Learned estimates of DFT results for known or invented materials (not first-principles results).

Calculations on K₂Zn₃Ga₄BAsO₁₀ (Cm, No. 8) with ML-r2SCAN yield a static k value of 9.1.